* strontium niobium nitride (Sr$_{2}$NbN$_{3}$) [No. 36]: ML-r2SCAN shifted to the HSE06 gap direct absorption onset at α = 10 μm⁻¹ 3.88 eV
* erbium hafnium sulfide (Er$_{2}$HfS$_{5}$) [No. 12]: ML-r2SCAN meta-GGA Debye temperature from the mean lattice vibrational frequency 373 K